Estimates, from a fitted model

Columns: ML-estimated electrical resistivity [μΩ cm]; ML-estimated thermal conductivity λ [W/mK]
PrNi2Ir2C | 87 10.9
CaCo2Si4 (Fddd) | 81 14.3
CaPt$_{0.0186}$Au$_{1.8414}$P$_2$ | 55 13.8
Ir$_{0.8}$Ta$_{0.2}$ | 17.1 49.9
Ca$_2$LaO$_2$ | 28.3 20.5
Mo$_2$Ga$_{1.88}$Al$_{0.12}$C | 53 17.6
Hf$_{1.8}$Zr$_{0.2}$InC | 24.5 34.2
TmCu2B2C | 52 19.3
Hf$_3$Se | 235 2.36
CsFe$_2$P$_2$ | 222 4.31
BFe$_3$N | 115 14.1
SmPPt$_3$ | 105 8.3
Ga$_2$N | 31.5 28.2
Cr2AlC0.92Ge0.08 | 86 14.5
V11C8 (Pnma) | 55 25.0
Y$_4$ZrSb$_3$ | 86 10.6